Formula	Symmetry	Case	Theory	κ_lat without phonon-isotope scattering [W/m·K]
cubic GePt₂Se₂S₂	F4̄3m, no. 216	at 300 kelvin	ML-r2SCAN	13.1